Surrogate-model predictions

According to ML-estimated r²SCAN+rVV10, ZnGeN2(010)/MgNb2O6(100) has a W_sep of 1.5 J/m2.

According to ML-estimated r²SCAN+rVV10, P213 PdGa(110) on Pnnm InS(100) (remark: this method failed a lab check: work of separation) has a W_sep of 1 J/m2.

According to ML-estimated r²SCAN+rVV10, Fm-3m Al(111) on R-3 ZnTiO3(0001) (remark: this method failed a lab check: work of separation) has a W_sep of 1.2 J/m2.

At the ML-estimated r²SCAN+rVV10 level, YPt3(110)/RuSe2(100) (remark: this method failed a lab check: work of separation) shows a W_sep of 2.4 J/m2.